Predictions of a model fitted to DFT for real and hypothetical materials (not first-principles results):

Calculations on tetragonal LiCa2NS in No. 115 with ML-DFT (r2SCAN) yield an in-plane (ab) hole effective mass of 1.47 m₀.
Calculations on tetragonal Ba2LaCu2NbO8 in No. 140 with ML-DFT (r2SCAN) yield an in-plane (ab) hole effective mass of 0.46 m₀.